Neural-network predictions for known or invented materials (not calculations)

At the ML-r²SCAN+rVV10 level, the (1 0 0) surface plane of Au2(SeO3)2(SeO4) [Cmc21, orthorhombic] shows a VBM depth below vacuum of 7.59 eV.

At the ML-r²SCAN+rVV10 level, the (1 0 -1) surface plane of YZr3Ni5Sb5 [P1, triclinic] shows a VBM depth below vacuum of 4.03 eV.

At the ML-r²SCAN+rVV10 level, the (010) surface of La3S2I5 [Pnma] shows a VBM depth below vacuum of 6.41 eV.

According to ML-DFT-r2SCAN, the (1 0 0) surface plane of Zn2Ge5N8 [C2/m, monoclinic] has a VBM depth below vacuum of 5.29 eV.

At the ML-r²SCAN+rVV10 level, the (0 1 0) surface plane of SiNF [Pca21, orthorhombic] shows a VBM depth below vacuum of 8.79 eV.

According to ML-r²SCAN+rVV10, the (1 1 -1) surface plane of MgScInS4 [P21/c, monoclinic] has a VBM depth below vacuum of 6.26 eV.

According to ML-DFT-r2SCAN, the (0001) surface plane of TlBiSe2 [R-3m, rhombohedral] has a VBM depth below vacuum of 4.29 eV.

According to ML-DFT-r2SCAN, the (100) surface of CaHfN2 [I41/amd] has a VBM depth below vacuum of 3.24 eV.

According to ML-DFT-r2SCAN, the (0001) surface of Mg2NF [R-3m] has a VBM depth below vacuum of 4.33 eV.

According to ML-DFT-r2SCAN, the (0001) surface plane of Na2Hf(BO3)2 [R-3m, rhombohedral] has a VBM depth below vacuum of 4.46 eV.

At the ML-DFT-r2SCAN level, the (1 0 0) surface plane of CaMg2H6O6 [Pnma, orthorhombic] shows a VBM depth below vacuum of 5.38 eV.

At the ML-DFT-r2SCAN level, the (1-10) surface of Rb6Lu6Ge4Au2O19 [P1] shows a VBM depth below vacuum of 3.87 eV.

According to ML-r²SCAN+rVV10, the (1 0 1) surface plane of Rb2YScTe4 [P2/m, monoclinic] has a VBM depth below vacuum of 4.27 eV.

According to ML-DFT-r2SCAN, the (1 1 0) surface plane of Tl3NbS4 [I-43m, cubic] has a VBM depth below vacuum of 5.65 eV.

According to ML-r²SCAN+rVV10, the (1 1 0) surface plane of Na7AcZr12Cu7AuS32 [C2/m, monoclinic] has a VBM depth below vacuum of 4.70 eV.

At the ML-DFT-r2SCAN level, the (1 0 0) surface plane of Mg4As6N12S [I-43m, cubic] shows a VBM depth below vacuum of 4.97 eV.